Machine-learning estimates for materials that may not exist (not first-principles results).

1. NbAsO3 [Immm]: ML-r2SCAN meta-GGA (remark: without LO-TO splitting) top zone-centre optical mode 802 cm⁻¹
2. YTl3(110) surface [Pm-3m]: ML-r2SCAN meta-GGA workfunction 3.82 eV
3. Cmmm Ta5B6 (010)/R-3m RbErO2 (0001) interface: ML-r2SCAN+rVV10 (remark: this method failed a lab check) ideal work of separation (W_sep) 0.46 J/m^2
4. Ca5S2O3 [Pm]: ML-r2SCAN meta-GGA total (electronic + ionic) dielectric constant 13.2
5. MgAl2SnAs4(102) surface [I-42m]: ML-r2SCAN+rVV10 ionization potential (IP) 5.42 eV
6. Sr6Cr3Ag4Mo2S10 [C2/m]: ML-r2SCAN meta-GGA modulus of rigidity 28.1 GPa
7. Mg2Ta3Si6Pd [P2/m]: ML-r2SCAN meta-GGA modulus of rigidity 85 GPa
8. Nb2Ag [I4/mmm]: ML-r2SCAN meta-GGA room-temperature resistivity 17.0 μΩ-cm
9. CaCdAlGeSb [P3m1]: ML-r2SCAN meta-GGA predicted electronic band gap 0.21 eV
10. Al, isolated Ti solute atom: ML-r2SCAN meta-GGA solution energy relative to the elemental solute -1.15 eV
11. monolayer WSi2N4 on Ru(10-11): ML-r2SCAN+rVV10 work of adhesion W_adh for rigid separation 0.61 J/m^2
12. LiSr3BeSi2SeS6 [Cc]: ML-HSE06 hybrid DFT predicted electronic band gap 3.01 eV